Estimated by a model fitted to DFT

{"formula": "4H-SiC", "case": "Bi_C-Si_C associate", "xc": "estimated hybrid DFT (HSE06)", "binding energy (positive if they attract) (Bi_C(-1) + Si_C(0) → Bi_C–Si_C(-1)) [eV]": 0.09}
{"formula": "MgO", "sg": "Fm-3m", "case": "B on Mg's site next to P on O's site", "xc": "ML-predicted hybrid DFT (HSE06)", "remark": "shallow levels aren't counted", "transition level above valence band (+4/+2) [eV]": 1.49}